Throughout this document, values are a machine-learned model's estimates of what the named functional would produce, not calculations or measurements. Some random noise has been added.

If you need the defect-defect binding energy for the V_O defect and one H atom in an interstitial position side by side in Cu2O (remark: all defects neutral), surrogate HSE06 gives 1.5 eV.
Evaluating the neutral complex binding energy for the first-neighbour pair formed by Sb occupying one O site and the Si-on-O substitution in LaAlO3 with surrogate HSE06 gives 1.9 eV.
When the Sr_Si substitutional defect and Bi on the Si sublattice in adjacent positions in the hafnon, HfSiO4 lattice is treated with surrogate HSE06, the association energy (energy released on pairing, with all species neutral) is 6.4 eV.
[surrogate HSE06] The binding energy (cost of moving the two defects far apart, all species neutral) for a defect pair in zinc-blende GaP with Sc substituting for Ga next to Ge at a site normally held by Ga is 0.7 eV.
The entry for the 1NN complex of a single Li atom replacing Sc with the Sr_Sc substitutional defect in Sc2O3 (remark: all defects neutral) records the surrogate HSE06 defect-pair binding energy as -1.0 eV.
